a-SiO2/a-HfO2 (oxide layer: 50% Al + 50% P) was studied in ML-r2SCAN meta-GGA (remark: a learned potential made the glass; this method failed a lab check; the HfO2 is largely crystalline), where its threshold voltage shift ΔVth equals -0.10 V.
Within ML-r2SCAN meta-GGA, a-SiO2/a-HfO2 (oxide layer: 75% Ta + 25% Tc) (remark: a learned potential made the glass; this method failed a lab check; the HfO2 is largely crystalline) is found to have a threshold voltage shift ΔVth of -0.32 V.
a-SiO2/a-HfO2 (oxide layer: 50% Gd + 50% Nb) was studied in ML-r2SCAN meta-GGA (remark: a learned potential made the glass; this method failed a lab check; the HfO2 is largely crystalline), where its threshold voltage shift ΔVth equals -0.21 V.
amorphous SiO2/HfO2 with an oxide layer of 50% Eu and 50% Y was studied in ML-r2SCAN meta-GGA (remark: a learned potential made the glass; this method failed a lab check; the HfO2 is largely crystalline), where its threshold voltage shift ΔVth equals -0.42 V.
a-SiO2/a-HfO2 (oxide layer: 50% Ca + 50% Ga) was studied in ML-r2SCAN meta-GGA (remark: a learned potential made the glass; this method failed a lab check; the HfO2 is largely crystalline), where its threshold voltage shift ΔVth equals -0.46 V.
a-SiO2/a-HfO2 (oxide layer: 50% Mg + 50% Th) was studied in ML-r2SCAN meta-GGA (remark: a learned potential made the glass; this method failed a lab check; the HfO2 is largely crystalline), where its threshold voltage shift ΔVth equals -0.34 V.
a-SiO2/a-HfO2 (oxide layer: 50% Cs + 50% V) was studied in ML-r2SCAN meta-GGA (remark: a learned potential made the glass; this method failed a lab check; the HfO2 is largely crystalline), where its threshold voltage shift ΔVth equals -1.27 V.
a-SiO2/a-HfO2 (oxide layer: 50% Tb + 50% Ti) was studied in ML-r2SCAN meta-GGA (remark: a learned potential made the glass; this method failed a lab check; the HfO2 is largely crystalline), where its threshold voltage shift ΔVth equals -0.21 V.
a-SiO2/a-HfO2 (oxide layer: 50% Ba + 50% U) was studied in ML-r2SCAN meta-GGA (remark: a learned potential made the glass; this method failed a lab check; the HfO2 is largely crystalline), where its threshold voltage shift ΔVth equals -0.60 V.
amorphous SiO2/HfO2 with an oxide layer of 75% Ho and 25% Ta was studied in ML-r2SCAN meta-GGA (remark: a learned potential made the glass; this method failed a lab check; the HfO2 is largely crystalline), where its threshold voltage shift ΔVth equals -0.23 V.
a-SiO2/a-HfO2 (oxide layer: 75% B + 25% Li) was studied in ML-r2SCAN meta-GGA (remark: a learned potential made the glass; this method failed a lab check; the HfO2 is largely crystalline), where its threshold voltage shift ΔVth equals -0.58 V.
a-SiO2/a-HfO2 (oxide layer: 75% V + 25% W) was studied in ML-r2SCAN meta-GGA (remark: a learned potential made the glass; this method failed a lab check; the HfO2 is largely crystalline), where its threshold voltage shift ΔVth equals -0.22 V.